# Values estimated by a neural network for known or invented materials

When a (010) slab of Ta9W [Cmmm, orthorhombic] is calculated with ML-r²SCAN, the surface energy is 2.66 J/m².
When zircon-type HfSiO4(101) on zircon-type HfSiO4(100) is calculated with ML-r2SCAN+rVV10 with HSE06 band edges, the valence offset (film less substrate) is 0.52 eV.
We ran ML-r²SCAN on a (001) slab of Ta8InSb [P4/mmm, tetragonal] and found that its surface energy is 0.48 J/m².
When a neutral Sn vacancy in Zr2Zn2Sn [I41/amd] (Sn-rich) is calculated with ML-r²SCAN, the formation energy is 3.03 eV.
When LiZnBeAlS4 [C2/c, monoclinic] is calculated with ML-r2SCAN+rVV10, the bulk modulus is 68 GPa.
We ran ML-r²SCAN on LaNi2B2C [I4/mmm, tetragonal] and found that its phonon-limited resistivity at 300 K is 21.2 μΩ cm.
We ran ML-r2SCAN+rVV10 with HSE06 band edges on a fcc Pb(100)/orthorhombic InGaN2(010) [wurtzite (10-10)] stack (remark: this method failed a lab check) and found that its electron barrier is 0.13 eV.
When a (001) slab of Ti2MnCu2Sb2 [I4/mmm, tetragonal] is calculated with ML-r²SCAN, the work function is 4.27 eV.
We ran ML-r²SCAN on the Al host with Re solute at T = 800 K and found that its free energy of segregation to grain boundaries is -0.29 eV.
We ran an ML model of the study of adsorption in HSE06 (starting from r2SCAN's structures) on a (001) slab of Co2Sb3Te [Pm, monoclinic] and found that its adsorption energy of H by HSE06 is -0.19 eV.
We ran ML-r2SCAN with HSE06 band edges on iron replacing potassium in Cs3KSn4P4 [P63mc, hexagonal] (remark: further charges may be stable) and found that its transition level above valence band (0/-1) is 1.13 eV.
When RbTbCdS3 [Cmcm, orthorhombic] is calculated with ML-r2SCAN+rVV10 (remark: without LO-TO splitting), the highest zone-center phonon is 318 cm⁻¹.